A fitted model's guesses for real and hypothetical materials:

When nitrogen replacing oxygen (N$_{O}$) in ThTa$_{2}$O$_{7}$ (Imma) is calculated with ML-HSE06 (remark: further charges may be stable), the (0/-) level relative to the valence band maximum is 1.57 eV.

We ran ML-r2SCAN+rVV10 with HSE06 band edges on H on Te's site in Ba5Ge2Te2 (Cmce) (remark: further charges may be stable) and found that its (0/-) level relative to the valence band maximum is 0.77 eV.

We ran ML-r2SCAN+rVV10 with HSE06 band edges on interstitial sulfur (S$_{i}$) in CaBeSi$_{2}$S$_{6}$ (P1) (remark: further charges may be stable) and found that its (0/-) level relative to the valence band maximum is 2.65 eV.

We ran ML-HSE06 on an oxygen monovacancy (V$_{O}$) in C$_{14}$H$_{8}$Cu$_{2}$N$_{6}$O (C2/c) (remark: further charges may be stable) and found that its (0/-) level relative to the valence band maximum is 1.16 eV.